{"formula": "I4/mmm In(101) on Fm-3m CdF2(110), fit 2", "xc": "ML-r²SCAN+rVV10", "remark": "this method failed a lab check", "work per unit area to separate the interface into two free surfaces [J/m^2]": 0.80}
{"formula": "hexagonal Co(0001) on top of ZrAl3(001)", "xc": "ML-r²SCAN+rVV10", "remark": "this method failed a lab check", "work per unit area to separate the interface into two free surfaces [J/m^2]": 3.96}
{"formula": "Fm-3m K2Se(111) on F-43m LuNiSb(100)", "xc": "ML-r²SCAN+rVV10", "remark": "this method failed a lab check", "work per unit area to separate the interface into two free surfaces [J/m^2]": 0.82}
{"formula": "Cu2WS4(001) on top of InAs(111)A", "xc": "ML-r²SCAN+rVV10", "remark": "this method failed a lab check", "work per unit area to separate the interface into two free surfaces [J/m^2]": 0.32}
{"formula": "I4/mmm In(101) on Amm2 BaTiO3(010)", "xc": "ML-r²SCAN+rVV10", "remark": "this method failed a lab check", "work per unit area to separate the interface into two free surfaces [J/m^2]": 0.66}
{"formula": "Pd3Te2(010) on top of ZrH2(101)", "xc": "ML-r²SCAN+rVV10", "remark": "this method failed a lab check", "work per unit area to separate the interface into two free surfaces [J/m^2]": 2.00}
{"formula": "MnPt(110) on top of β-W(110)", "xc": "ML-r²SCAN+rVV10", "remark": "this method failed a lab check", "work per unit area to separate the interface into two free surfaces [J/m^2]": 4.75}
{"formula": "Pd(111) on top of Mg2Ge(111)", "xc": "ML-r²SCAN+rVV10", "remark": "this method failed a lab check", "work per unit area to separate the interface into two free surfaces [J/m^2]": 2.51}
{"formula": "TiN(100) on top of Cu(111), lattice match 2", "xc": "ML-r²SCAN+rVV10", "remark": "this method failed a lab check", "work per unit area to separate the interface into two free surfaces [J/m^2]": 1.76}
{"formula": "Pm-3m Mg3NF3(100) on P-31m CaSb2O6(10-11)", "xc": "ML-r²SCAN+rVV10", "remark": "this method failed a lab check", "work per unit area to separate the interface into two free surfaces [J/m^2]": 1.42}
{"formula": "MnIr(101) on top of Zr5Al3C(0001)", "xc": "ML-r²SCAN+rVV10", "remark": "this method failed a lab check", "work per unit area to separate the interface into two free surfaces [J/m^2]": 4.04}
{"formula": "CuGaS2(110) on top of Cu3VS4(100)", "xc": "ML-r²SCAN+rVV10", "remark": "this method failed a lab check", "work per unit area to separate the interface into two free surfaces [J/m^2]": 0.70}